Machine-learning estimates, not calculations

{"formula": "4H-SiC", "case": "F substituting for Si directly beside substitutional As on the Si site", "xc": "surrogate HSE06", "remark": "shallow levels aren't counted", "distance of the +1/0 level below the conduction band [eV]": 1.44}
{"formula": "β-Si3N4", "sg": "P63/m", "case": "Li interstitial as a nearest neighbour of the Hf-on-Si substitution", "xc": "estimated HSE06", "remark": "shallow levels aren't counted", "-1/-2 transition level relative to the CBM (downward) [eV]": 0.23}
{"formula": "baddeleyite (ZrO2)", "case": "vacant O site beside an O vacancy", "xc": "ML-predicted HSE06", "remark": "shallow levels aren't counted", "charge transition level (+3/+2) below the conduction band minimum [eV]": 1.72}
{"formula": "theta-Al2O3", "case": "Mn_Al-Y_Al pair", "xc": "estimated HSE06", "remark": "shallow levels aren't counted", "0/-1 level below the conduction band minimum [eV]": 3.26}
{"formula": "germanium", "case": "nearest-neighbor pair of interstitial Li and Bi at a Ge site", "xc": "surrogate HSE06", "remark": "shallow levels aren't counted", "energy of the +2/0 transition below the conduction band bottom [eV]": 0.17}
{"formula": "Si2N2O", "sg": "Cmc21", "case": "one Cl atom in an interstitial position next to Mn occupying one Si site", "xc": "estimated HSE06", "remark": "shallow levels aren't counted", "depth of the +1/0 level below the CBM [eV]": 5.14}
{"formula": "diamond cubic Si", "sg": "Fd-3m", "case": "one Pd atom in place of a host Si atom as a nearest neighbour of substitutional B on the Si site", "xc": "surrogate HSE06", "remark": "shallow levels aren't counted", "charge transition level (+1/0) below the conduction band minimum [eV]": 0.83}
{"formula": "α-quartz SiO2", "case": "Se on the O site paired with a F interstitial", "xc": "ML-estimated HSE06", "remark": "shallow levels aren't counted", "transition level below conduction band (0/-1) [eV]": 4.34}
{"formula": "zircon-type HfSiO4", "case": "nearest-neighbor pair of chlorine on the oxygen site and carbon substituting for oxygen", "xc": "estimated HSE06", "remark": "shallow levels aren't counted", "CBM-referenced depth of ε(-1/-3) [eV]": 0.38}
{"formula": "β-Ga2O3", "sg": "C2/m", "case": "V_O defect adjacent to W occupying one Ga site", "xc": "estimated HSE06", "remark": "shallow levels aren't counted", "transition level below conduction band (+4/+3) [eV]": 2.4}
{"formula": "monoclinic HfO2", "sg": "P21/c", "case": "S on O's site next to interstitial Be", "xc": "ML-HSE06", "remark": "shallow levels aren't counted", "+8/+6 level below the conduction band minimum [eV]": 5.03}
{"formula": "zinc-blende BN", "case": "complex of a C atom occupying a B site and a Zr atom occupying a B site", "xc": "ML-HSE06", "remark": "shallow levels aren't counted", "energy of the 0/-1 transition below the conduction band bottom [eV]": 0.86}
{"formula": "wurtzite GaN", "case": "first-neighbour pair formed by the Ni_i defect and the B-on-Ga substitution", "xc": "ML-estimated HSE06", "remark": "shallow levels aren't counted", "E_C − ε(+1/0) [eV]": 1.27}
{"formula": "3C-GaP", "case": "substitutional In on the Ga site in the first coordination shell of Ga at an interstitial site", "xc": "surrogate HSE06", "remark": "shallow levels aren't counted", "+1/-1 thermodynamic level below the CBM [eV]": 0.09}
{"formula": "quartz-type GeO2", "case": "Mg_Ge-N_O pair", "xc": "ML-predicted HSE06", "remark": "shallow levels aren't counted", "ε(-2/-3) measured down from the conduction band edge [eV]": 0.05}